Cmcm TiSi2(010) on Fd-3m Mg2GeO4(110) | ML-r²SCAN+rVV10 with HSE06 band edges (remark: this method failed a lab check) | n-type barrier height 1.28 eV